* Ag, dilute Ge dopant: ML-r2SCAN solution enthalpy referenced to the pure solute element 0.46 eV